{"formula": "In2Ba7Se6F8", "sg": "#12", "xc": "ML-r2SCAN with spin–orbit coupling", "E_g (r2SCAN+SOC) [eV]": 1.82}
{"formula": "Ag7Cu17SbS32", "sg": "#164", "xc": "ML-r2SCAN", "spectral reflectance R(λ) at 550 nm [%]": 31.6}